{"formula": "tetragonal YVO4", "sg": "I4_1/amd", "case": "Y vacancy diffusion, ion charge: 3, path: the easiest", "xc": "ML-r2SCAN on a learned potential's paths", "migration energy barrier [eV]": 2.4}
{"formula": "PbS", "sg": "Fm-3m", "case": "Pb migration by the interstitial mechanism, charge: 2, path: the easiest", "xc": "ML-HSE06 on a learned potential's paths", "migration energy barrier [eV]": 0.7}
{"formula": "MgV2O3", "sg": "P-3m1", "case": "Mg migration by the vacancy mechanism, charge: 3, path: the easiest", "xc": "ML-r2SCAN+U on a learned potential's paths", "migration energy barrier [eV]": 1.7}
{"formula": "monoclinic NaGaGe2O6", "sg": "C2/c", "case": "Ge vacancy diffusion, ion charge: 2, path: the easiest", "xc": "ML-r2SCAN on a learned potential's paths", "migration energy barrier [eV]": 1.4}